Values estimated by a neural network for real and hypothetical materials (not first-principles results).

- mercury beryllium telluride HgBeTe2 (P-4m2), Be–Hg antisite pair, charge: 0: ML-r²SCAN+rVV10 total energy change on exchanging the positions of two nearby atoms 0.02 eV
- CuP2O6 (C2/c): ML-r²SCAN+U CBM effective mass 21.8 mₑ
- calcium lanthanum oxide Ca2LaO4 (I4_1/a), (211) surface: ML-DFT-r2SCAN E_vac − E_VBM 4.14 eV
- NbMoN (P4/nmm): ML-DFT-r2SCAN room-temperature resistivity 12.8 μΩ cm
- RbKNaFeF6 (F-43m): ML-r²SCAN+U (remark: without LO-TO splitting) highest-frequency Γ mode without LO–TO splitting 532 1/cm
- Hf3Rh5 on Ga2AsP (001): ML-r²SCAN with HSE06 band edges (remark: this method failed a lab check) electron barrier height 0.97 eV
- BaTlSn3Br3Cl6 (P2_1/c): ML-r²SCAN+rVV10 predicted Eg 3.11 eV
- Y6P2Te3Se (C2/m), (001) surface: ML-r²SCAN+rVV10 WF 4.20 eV